Estimates from a network trained on simulations for materials that may not exist (not calculations).

CrHfC2 (space group P63/mmc), (10-14) surface | ML-DFT (r2SCAN) | vacuum work function 3.99 eV